Output of a DFT surrogate for possibly hypothetical materials

crystal	functional	VBM of GaS relative to BaSnO$_{3}$ [eV]
GaS(0001) [P6$_{3}$/mmc]/BaSnO$_{3}$(100) [Pm$\bar{3}$m] heterojunction	ML-r2SCAN+rVV10 with HSE06 band edges	0.42